Estimates for ideal, clean interfaces

compound, functional, remark, result
I4/mcm CoSn2(101) on I-42d ZnCN2(110), ML-estimated r2SCAN+rVV10, this method failed a lab check: work of separation, work of separation (WoS) 0.47 J/m^2
VB2(10-12) (P6/mmm) grown on TlInSe2(211) (I4/mcm), ML-estimated r2SCAN+rVV10, this method failed a lab check: work of separation, work of separation (WoS) 1.89 J/m^2
Pd3Te2(110) (Cmcm) grown on RbDyO2(10-14) (R-3m), ML-estimated r2SCAN+rVV10, this method failed a lab check: work of separation, work of separation (WoS) 0.87 J/m^2
DyNiSb(110) (F-43m) grown on CuGaSe2(110) (I-42d), ML-estimated r2SCAN+rVV10, -, work of separation (WoS) 1.27 J/m^2
Fm-3m Ag(111) on R-3m Cs2O(0001), ML-estimated r2SCAN+rVV10, this method failed a lab check: work of separation, work of separation (WoS) 0.51 J/m^2
Cmcm TaB(001) on Pnma PtSi(100), ML-estimated r2SCAN+rVV10, -, work of separation (WoS) 3.94 J/m^2
Cu3Au(111)–La2SiO5(−101) interface, ML-estimated r2SCAN+rVV10, this method failed a lab check: a work of adhesion's change between two substrates, interfacial cleavage energy 0.95 J/m^2
LaPd3(100) (Pm-3m) grown on Nb5Te4(110) (I4/m), ML-estimated r2SCAN+rVV10, -, work of separation (WoS) 1.84 J/m^2
WC(11-20) (P-6m2) grown on RbTmS2(10-14) (R-3m), ML-estimated r2SCAN+rVV10, this method failed a lab check: work of separation, work of separation (WoS) 1.56 J/m^2
HfC(100) (Fm-3m) grown on InP(100) (F-43m), ML-estimated r2SCAN+rVV10, this method failed a lab check: work of separation, work of separation (WoS) 1.86 J/m^2
P-31m SrSb2O6(10-12) on I41/a CaWO4(001), ML-estimated r2SCAN+rVV10, -, work of separation (WoS) 1 J/m^2
IrGe(011) (Pnma) grown on Ag2F(10-10) (P-3m1), ML-estimated r2SCAN+rVV10, -, work of separation (WoS) 2.09 J/m^2
Zr(10-11) (P63/mmc) grown on Nb3Sn(111) (Pm-3n), ML-estimated r2SCAN+rVV10, -, work of separation (WoS) 3.6 J/m^2
P42/mnm RuO2(101) on P63/mmc Be(0001), ML-estimated r2SCAN+rVV10, -, work of separation (WoS) 4.22 J/m^2
Gd2BiO2(001) (I4/mmm) grown on Ti5Al2C3(0001) (R-3m), ML-estimated r2SCAN+rVV10, -, work of separation (WoS) 3.42 J/m^2
LaPd3(111) (Pm-3m) grown on HfTe3(001) (P21/m), ML-estimated r2SCAN+rVV10, -, work of separation (WoS) 1.36 J/m^2